Properties predicted by machine learning for materials that may not exist:

Formula  Symmetry  Method  Heat of formation [eV/atom]
Ca₃Pt₂Sn₄  C2/m, #12  ML-r2SCAN meta-GGA  -0.79
La₃RuIr₂In₃  P6̄2m, #189  ML-DFT-LDA  -0.57